Machine-learning estimates, not calculations

Q: What does ML-estimated r²SCAN+rVV10 give for the antifluorite Li2O(111)/trigonal SnSe2(0001) interface?
A: The work of separation is 0.33 J/m².

Q: What does ML-estimated r²SCAN+rVV10 give for the cubic LaMg(110)/cubic CoAl2O4(111) interface (remark: this method failed a lab check: work of separation)?
A: The work of separation is 2.26 J/m².

Task: estimate the ML-estimated r²SCAN+rVV10 result for the tetragonal Tb2O2Te(101)/trigonal MgBr2(0001) interface.
Answer: work of separation 0.39 J/m²

Task: estimate the ML-estimated r²SCAN+rVV10 result for Li2O(110) (antifluorite type) covered by La(001) (remark: this method failed a lab check: a work of adhesion's change between two substrates).
Answer: work of separation 0.9 J/m²

Q: What does ML-estimated r²SCAN+rVV10 give for P-43m Cu3TaSe4(110) on Pm-3m KMgF3(110)?
A: The work of separation is 0.56 J/m².

Q: What does ML-estimated r²SCAN+rVV10 give for BaO(110) (rock salt type) covered by Ni(001) (remark: this method failed a lab check: a work of adhesion's change between two substrates)?
A: The work of separation is 1.44 J/m².

Q: What does ML-estimated r²SCAN+rVV10 give for Pm-3n W(111) on Pm-3m YZn(100)?
A: The work of separation is 4.14 J/m².

Q: What does ML-estimated r²SCAN+rVV10 give for I4/mcm V5Si3(100) on Pm-3m ScAl3(100)?
A: The work of separation is 3.5 J/m².

Q: What does ML-estimated r²SCAN+rVV10 give for the CsCl-type TbZn(100)/cubic Mo3Si(100) interface?
A: The work of separation is 4.02 J/m².

Q: What does ML-estimated r²SCAN+rVV10 give for Cmmm Nb5B6(010) on I4/mmm MoSi2(110)?
A: The work of separation is 4.42 J/m².

Task: estimate the ML-estimated r²SCAN+rVV10 result for MgAl2O4(001) (spinel type) covered by Ca(111) (remark: this method failed a lab check: a work of adhesion's change between two substrates).
Answer: work of separation 0.59 J/m²

Task: estimate the ML-estimated r²SCAN+rVV10 result for the fcc Al(110)/tetragonal CoGa3(100) interface.
Answer: work of separation 2.22 J/m²

Q: What does ML-estimated r²SCAN+rVV10 give for Hf-terminated SrHfO3(101) (orthorhombic perovskite type) covered by Al(001) (remark: this method failed a lab check: a work of adhesion's change between two substrates)?
A: The work of separation is 1.48 J/m².

Q: What does ML-estimated r²SCAN+rVV10 give for Ca(111) on HfO2(001) (baddeleyite structure) (remark: this method failed a lab check: a work of adhesion's change between two substrates)?
A: The work of separation is 1.75 J/m².

Task: estimate the ML-estimated r²SCAN+rVV10 result for the tetragonal Nb5Ge3(211)/hexagonal Tm(10-10) interface.
Answer: work of separation 3.16 J/m²

Q: What does ML-estimated r²SCAN+rVV10 give for the cubic SnTe(110)/cubic Ge(110) interface?
A: The work of separation is 0.85 J/m².

Task: estimate the ML-estimated r²SCAN+rVV10 result for the monoclinic CuAl(10-1)/tetragonal Nb3B2(100) interface.
Answer: work of separation 3.76 J/m²

Q: What does ML-estimated r²SCAN+rVV10 give for the monoclinic ZnV2O6(10-1)/rock-salt HoN(100) interface?
A: The work of separation is 1.24 J/m².

Task: estimate the ML-estimated r²SCAN+rVV10 result for the cubic YSb(100)/orthorhombic InI(001) interface (remark: this method failed a lab check: work of separation).
Answer: work of separation 0.43 J/m²

Q: What does ML-estimated r²SCAN+rVV10 give for the sulvanite-type Cu3VSe4(100)/orthorhombic CoAsS(010) interface?
A: The work of separation is 0.93 J/m².

Q: What does ML-estimated r²SCAN+rVV10 give for the rhombohedral LiPb(01-12)/tetragonal SnO2(110) interface (remark: this method failed a lab check: work of separation)?
A: The work of separation is 1.57 J/m².

Task: estimate the ML-estimated r²SCAN+rVV10 result for the hexagonal Ti(10-10)/orthorhombic TiSi(001) interface.
Answer: work of separation 4.01 J/m²

Q: What does ML-estimated r²SCAN+rVV10 give for I4/mmm Bi2O2Se(112) on P-3m1 CaMg2N2(10-11)?
A: The work of separation is 1.3 J/m².

Q: What does ML-estimated r²SCAN+rVV10 give for the cubic YB6(110)/tetragonal NbTe4(100) interface?
A: The work of separation is 1.01 J/m².